crystal; symmetry; system; method; result
Na3As (sodium arsenide); P63/mmc; at a temperature of 300 K; ML-DFT (r2SCAN); isotopically pure lattice thermal conductivity 1.38 W/(m K)
Bi3CuS5 (bismuth copper sulfide); C2/m; -; ML-DFT (r2SCAN); isotropic average of the lattice thermal conductivity tensor at 300 K without isotopic disorder (phonon Boltzmann equation, r2SCAN meta-GGA) 1.04 W/(m K)
LaTi3N5; P212121; at 300 K; ML-DFT (r2SCAN); isotopically pure lattice thermal conductivity 3.3 W/(m K)
Ca3Sr4O7 (calcium strontium oxide); Immm; -; ML-DFT (r2SCAN); isotropic average of the lattice thermal conductivity tensor at 300 K without isotopic disorder (phonon Boltzmann equation, r2SCAN meta-GGA) 5.4 W/(m K)
LiCoO2 (lithium cobalt oxide); P-1; -; ML-DFT (r2SCAN); isotropic average of the lattice thermal conductivity tensor at 300 K without isotopic disorder (phonon Boltzmann equation, r2SCAN meta-GGA) 20.4 W/(m K)
Ag2CuBa2KTe3Se2; P-1; at a temperature of 300 K; ML-DFT (r2SCAN); isotopically pure lattice thermal conductivity 0.54 W/(m K)
Lu3AlSe6 (lutetium aluminum selenide); Cmc21; -; ML-r2SCAN+rVV10; isotropic average of the lattice thermal conductivity tensor at 300 K without isotopic disorder (phonon Boltzmann equation, r2SCAN meta-GGA) 2.01 W/(m K)
Ba3SbN; P63/mmc; temperature: 300; ML-r2SCAN+rVV10; isotropic average of the lattice thermal conductivity tensor at 300 K without isotopic disorder (phonon Boltzmann equation, r2SCAN meta-GGA) 1.51 W/(m K)
Au6Ga2CdBaS8; Cc; at a temperature of 300 K; ML-DFT (r2SCAN); isotopically pure lattice thermal conductivity 0.55 W/(m K)
Tl2MgSnTe4 (thallium magnesium tin telluride); P312; at a temperature of 300 K; ML-r2SCAN+rVV10; isotopically pure lattice thermal conductivity 0.41 W/(m K)
Li2CeN2 (lithium cerium nitride); P-3m1; at a temperature of 300 K; ML-DFT (r2SCAN); isotopically pure lattice thermal conductivity 8.1 W/(m K)
Cu2Au2Se7 (copper gold selenide); P-1; -; ML-r2SCAN+rVV10; isotropic average of the lattice thermal conductivity tensor at 300 K without isotopic disorder (phonon Boltzmann equation, r2SCAN meta-GGA) 1.41 W/(m K)
YOBr; P4/nmm; at a temperature of 300 K; ML-r2SCAN+rVV10; isotopically pure lattice thermal conductivity 6.9 W/(m K)
Zn2TeSe; P3m1; at a temperature of 300 K; ML-DFT (r2SCAN); isotopically pure lattice thermal conductivity 11.5 W/(m K)
C7H7NO5S; P-1; -; ML-DFT (r2SCAN); isotropic average of the lattice thermal conductivity tensor at 300 K without isotopic disorder (phonon Boltzmann equation, r2SCAN meta-GGA) 1.41 W/(m K)
InCr2VO6 (indium chromium vanadium oxide); R3; at a temperature of 300 K; ML-r2SCAN+U; isotopically pure lattice thermal conductivity 14.2 W/(m K)
Sr5CaRu3H18 (strontium calcium ruthenium hydride); Imm2; at a temperature of 300 K; ML-DFT (r2SCAN); isotopically pure lattice thermal conductivity 4.6 W/(m K)
AgSr3BiO6; R-3c; at 300 K; ML-DFT (r2SCAN); isotopically pure lattice thermal conductivity 1.60 W/(m K)
Gd2TiO5; P21/c; at 300 K; ML-DFT (r2SCAN); isotopically pure lattice thermal conductivity 2.54 W/(m K)
CdFeON; Pca21; at 300 K; ML-DFT (r2SCAN); isotopically pure lattice thermal conductivity 10.1 W/(m K)
AuPS2; Pm; at 300 K; ML-r2SCAN+rVV10; isotopically pure lattice thermal conductivity 11.8 W/(m K)
CuAu-ordered AlCuS2; -; at a temperature of 300 K; ML-DFT (r2SCAN); isotopically pure lattice thermal conductivity 10.7 W/(m K)
LaPaO4; Fd-3m; at 300 K; ML-DFT (r2SCAN); isotopically pure lattice thermal conductivity 7.9 W/(m K)
Sr2SeS; R-3m; at 300 K; ML-DFT (r2SCAN); isotopically pure lattice thermal conductivity 8.1 W/(m K)
Sn3As4O9; R3m; temperature: 300; ML-DFT (r2SCAN); isotropic average of the lattice thermal conductivity tensor at 300 K without isotopic disorder (phonon Boltzmann equation, r2SCAN meta-GGA) 1.06 W/(m K)
GaSbTe3; P21/c; -; ML-DFT (r2SCAN); isotropic average of the lattice thermal conductivity tensor at 300 K without isotopic disorder (phonon Boltzmann equation, r2SCAN meta-GGA) 0.66 W/(m K)
CsKPd; Pnma; at 300 K; ML-r2SCAN+rVV10; isotopically pure lattice thermal conductivity 0.45 W/(m K)
K16Mo7O29 (potassium molybdenum oxide); P-3; at a temperature of 300 K; ML-DFT (r2SCAN); isotopically pure lattice thermal conductivity 0.56 W/(m K)
In2GeSe4; Pnma; at 300 K; ML-DFT (r2SCAN); isotopically pure lattice thermal conductivity 1.48 W/(m K)
MgScYS4; Imma; at 300 K; ML-DFT (r2SCAN); isotopically pure lattice thermal conductivity 8.5 W/(m K)
LiCdVO4 (lithium cadmium vanadium oxide); Cmcm; at a temperature of 300 K; ML-DFT (r2SCAN); isotopically pure lattice thermal conductivity 4.2 W/(m K)
Sr3ZnO4 (strontium zinc oxide); P63mc; -; ML-DFT (r2SCAN); isotropic average of the lattice thermal conductivity tensor at 300 K without isotopic disorder (phonon Boltzmann equation, r2SCAN meta-GGA) 4.7 W/(m K)